Estimates for ideal, clean interfaces

{"compound": "trigonal La2O3(0001) grown on rhombohedral RbTmO2(10-14)", "method": "estimated r2SCAN+rVV10", "work of separation [J/m²]": 0.93}
{"compound": "Cmcm ScSi(111) on C2/m CuAl(11-2)", "method": "estimated r2SCAN+rVV10", "work of separation [J/m²]": 2.46}
{"compound": "FeB-type ZrGe(110) grown on B1 ThSe(100)", "method": "estimated r2SCAN+rVV10", "work of separation [J/m²]": 1.56}
{"compound": "cubic Ba2MgWO6(110) grown on cubic Si(110)", "method": "estimated r2SCAN+rVV10", "work of separation [J/m²]": 1.56}
{"compound": "hexagonal InN(0001)A grown on cubic Tl2PtCl6(111)", "method": "estimated r2SCAN+rVV10", "work of separation [J/m²]": 1.29}
{"compound": "tetragonal TiH2(101) grown on rosiaite-type PbSb2O6(11-20)", "method": "estimated r2SCAN+rVV10", "remark": "this method failed a lab check: work of separation", "work of separation [J/m²]": 2.66}
{"compound": "cubic MgRh2O4(100) grown on tetragonal LaOBr(001)", "method": "estimated r2SCAN+rVV10", "work of separation [J/m²]": 1.13}
{"compound": "rock-salt ThGe(100) grown on cubic NaBr(100)", "method": "estimated r2SCAN+rVV10", "remark": "this method failed a lab check: work of separation", "work of separation [J/m²]": 0.82}
{"compound": "CsCl-type YAg(100) grown on trigonal GaPO4(10-10)", "method": "estimated r2SCAN+rVV10", "remark": "this method failed a lab check: work of separation", "work of separation [J/m²]": 2.56}
{"compound": "face-centered cubic Rh(100) grown on body-centered cubic Li(111)", "method": "estimated r2SCAN+rVV10", "work of separation [J/m²]": 3.4}
{"compound": "hexagonal MoP(10-11) grown on tetragonal Sr2Nb5O9(001)", "method": "estimated r2SCAN+rVV10", "work of separation [J/m²]": 2.05}
{"compound": "Fm-3m ScB12(111) on Cmcm TlI(001)", "method": "estimated r2SCAN+rVV10", "remark": "this method failed a lab check: work of separation", "work of separation [J/m²]": 0.66}
{"compound": "Pm-3n Cr3Si(110) on R-3m Sb(0001)", "method": "estimated r2SCAN+rVV10", "work of separation [J/m²]": 3.26}
{"compound": "Pnnm CaBr2(110) on F-43m BN(110)", "method": "estimated r2SCAN+rVV10", "work of separation [J/m²]": 0.25}
{"compound": "cubic SrTl(111) grown on tetragonal LuPO4(100)", "method": "estimated r2SCAN+rVV10", "remark": "this method failed a lab check: work of separation", "work of separation [J/m²]": 0.85}
{"compound": "hexagonal Ho(0001) grown on orthorhombic BaCO3(001)", "method": "estimated r2SCAN+rVV10", "remark": "this method failed a lab check: work of separation", "work of separation [J/m²]": 0.99}